Estimates, from a fitted model

Columns: ML-estimated highest zone-centre phonon frequency [meV]; ML-estimated thermal conductivity [W/(m K)]; ML-estimated bulk modulus [GPa]; ML-estimated formation enthalpy [eV/atom]
IrRuSe4, 35.6 5.1 145 -0.49
Ni2As0.37P1.63O7, 145 4.2 123 -2.0
MgBrN, 161 4.7 27.7 -1.0
Ho2SeO4, 94.4 2.1 104 -3.0
ScB6 (scandium hexaboride) [P6_3/mmc], 159 50 175 -0.41
CaIr0.49Pt0.51O3, 83.8 4.5 170 -1.9
Cd2O, 42.6 14 71 -0.73
Cd2NiWO6, 99.5 2.5 160 -1.7
NaFePHO5, 270 3.8 78 -2.1
Ba2ZnSO6, 127 2.0 86 -2.5
N0.3F0.7O2, 247 1.5 9.8 -0.19
AgAsCO, 220 1.8 16.4 -0.16
ordered Rb0.5Li3.5MnO3, 88.2 2.3 71 -2.0
As0.98P0.02, 37.5 9 36.2 0.01
Na4ZnP2, 48.2 2.3 26.8 -0.50
YAgH4O4, 401 1.5 57 -1.6